At the ML-r2SCAN level, WMn5 [Im-3m] shows a bulk resistivity at room temperature of 33 μΩ-cm. According to ML-r2SCAN, Nd3PbN [Pm-3m] has a bulk resistivity at room temperature of 40 μΩ-cm. According to ML-r2SCAN, Pt11ZnGe24 [P2/m] has a bulk resistivity at room temperature of 44 μΩ-cm. According to ML-r2SCAN, YMg4Zn [Pmma] has a bulk resistivity at room temperature of 26 μΩ-cm. According to ML-r2SCAN, Ti8CuAg3 [P4/mmm] has a bulk resistivity at room temperature of 30 μΩ-cm. According to ML-r2SCAN, Hf2VPt2Rh2W [P4mm] has a bulk resistivity at room temperature of 22 μΩ-cm. According to ML-PBEsol + spin-orbit coupling, Co13Ge3 [Pm-3m] has a bulk resistivity at room temperature of 25 μΩ-cm. According to ML-r2SCAN, BaHfB4 [P6/mmm] has a bulk resistivity at room temperature of 19 μΩ-cm.